B on C's site in CS [Pnma] was studied in ML-DD-RSH-CAM (remark: further charges may be stable), where its acceptor level (0/−1) above E_v equals 2.81 eV.
Within ML-r2SCAN meta-GGA, ordered Ba0.5Sr0.5Cu2O2 (100) [I-4m2] is found to have an ionization potential (IP) of 3.56 eV.